Provenance: each value below was estimated by a machine-learned model emulating the named method, and none was calculated or measured. Some random noise has been added.

At the ML-HSE06 hybrid DFT level, the binding energy (positive if they attract) (between neutral defects) for the Co–Li complex (Coᵢ–Liᵢ) in zinc-blende SiGe (long-range-ordered alloy) is 0.6 eV.
The ML-HSE06 hybrid DFT functional places the association energy (> 0 is attractive) for neutral pair from neutral constituents for an As–Y defect pair (As_Ge–Y_Ge) in germanium at about 1.3 eV.
The impurity-modified work of separation obtained with ML-r2SCAN+rVV10 for the Ru(0001)-on-ε-TaN-structured TaN(11-20) interface carrying Zr impurities at 9.6e14 cm⁻² (remark: this method has passed no lab check, and failed one on pairs that react) is 4.2 J m-2.
The short answer is that the ML-r2SCAN+rVV10 interfacial work of separation for Au(001) bonded to MoB2(10-14) with 2.9 P atoms per square nanometre in between (remark: this method has passed no lab check, and failed one on pairs that react) is 2.2 J m-2.
Using ML-HSE06 hybrid DFT, we find that the binding energy (positive if they attract) (between neutral defects) for a defect pair of Ga on a lattice site and a N interstitial in Si is 1.17 eV.
The ML-r2SCAN meta-GGA functional places the work of separation (relaxed separated slabs minus the joined interface, per unit area, with the impurity on its preferred side) for the In(101)/tetragonal zirconia-structured HfO2(101) boundary decorated with Ti at an areal density of 12.5 nm^-2 (remark: not checked against measurements) at 2.4 J m-2.
System: the Sn_Si substitutional defect at the junction of Ti2In5 and Si(100) (remark: an idealized interface); functional: ML-r2SCAN meta-GGA; interfacial segregation energy: -1.1 eV.
The value we adopt for the ML-HSE06 hybrid DFT capture energy (drop in energy on adding one neutral interstitial to the neutral cluster) of the complex formed when an interstitial Al atom joins a vacancy decorated with four Mg on adjacent substitutional sites in elemental silicon-I is 3.8 eV.
Going by ML-HSE06 hybrid DFT, the binding energy E_b (energy released on pairing) for neutral defects for a lanthanum–aluminum defect pair (La_Si–Al_i) in zinc-blende SiGe (ordered arrangement of the alloy atoms) should be 2.8 eV.
The ML-r2SCAN meta-GGA data give the relaxed film-substrate work of separation for the Pt(001)/IrO2(110) interface with B at 9.0 atoms per nm² (remark: not checked against measurements) as 2.46 J m-2.
ML-HSE06 hybrid DFT puts the trap binding energy (last interstitial only, all species neutral, positive if trapped) for the defect in diamond cubic Si (Fd-3m) made by adding the Cu_i defect to a vacancy with one C on neighbouring lattice sites at 3.88 eV.
